Estimated by a model fitted to DFT

| Formula | Method | Work of separation [J/m^2] |
|---|---|---|
| Ta3AlC2(0001) covered by IrO2(100) | surrogate r²SCAN+rVV10 | 5.48 |
| TaP(101) covered by Al(111) | surrogate r²SCAN+rVV10 | 2.62 |